Estimates, from a fitted model

# ML-estimated bandgap [eV]; ML-estimated atomic volume Ω [Å³]; ML-estimated bulk modulus [GPa]; ML-estimated thermal conductivity κ [W/mK]
Ba₁.₇₂₄H₂.₄₄₇Cl₀.₉Br₀.₁: 3.22, 21.2, 30.3, 1.78
In₀.₉₅Ga₀.₀₅Te: 0.48, 31.0, 28.6, 0.84
Zn₀.₈Cd₀.₂SiAs₂: 1.80, 21.9, 75, 6.2
Hg3I2O2 (Imma): 2.17, 25.0, 36.0, 0.68
orthorhombic HfPbS₂.₉O₀.₁ (No. 62): 1.51, 23.1, 43.6, 0.83
Mg6P7: 1.58, 19.74, 61, 3.04
B₈H₄PtC₄O₈: 3.43, 11.34, 29.9, 6.7
S₇Sm₅: 2.59, 22.2, 87, 1.79
Sc4HgAs4Se: 0.58, 21.6, 70, 3.01
Sn₀.₉₄Ge₀.₀₆Se₂: 1.21, 26.1, 31.8, 3.41
RbCs0.94I0.06Cl2: 7.31, 36.7, 16.5, 0.77
BeGeAs2: 1.44, 19.59, 78, 37.1
Ge₀.₅₁Sn₀.₄₉O₂: 3.99, 10.62, 223, 36.3
WS₀.₂₅Se₁.₇₅: 1.68, 20.0, 54, 22.0
monoclinic Al₂N₄Sr₃ (No. 14): 2.89, 15.64, 98, 2.62
Ba₃CdO₄: 3.35, 19.21, 80, 1.33
Cu₀.₀₅Hf₀.₈Sn₀.₂Se₂: 0.92, 24.8, 42.5, 1.95
Mn2.74Zn0.26O4: 2.28, 10.67, 176, 4.23
Ga₀.₉Al₀.₁P: 2.28, 20.3, 86, 28.2
Fe₄O₂₁Se₆V₂: 2.28, 13.28, 49.0, 2.38
CsS₅SiTa: 2.03, 25.9, 23.8, 0.85
AsRhS: 1.32, 16.09, 157, 14.2
FeGe₀.₅Si₁.₅: 0.63, 13.10, 159, 9.2
Li2SnTe0.95Mo0.05O6: 3.74, 10.69, 111, 4.95
BaRu₀.₈Ir₀.₂O₃: 0.21, 13.79, 124, 1.56
tetragonal HoZn₀.₀₀₆Cd₀.₅₉₄As₂ (No. 129): 0.75, 23.0, 75, 3.13
LiSc₀.₇₂Fe₀.₂₈O₂: 2.96, 9.86, 128, 3.97
Al₃S₆Sm: 2.73, 20.9, 57, 1.30
Ag₈C₁₆Cl₂O₂S₂: 2.64, 16.06, 28.6, 0.97
BaAg₂Ge₀.₈₅Si₀.₁₅S₄: 2.12, 23.3, 47.4, 0.52
Al₄As₄HgS: 1.92, 23.0, 72, 3.17
Fe0.153Ga0.017ZrSe2: 0.51, 23.8, 49.6, 2.04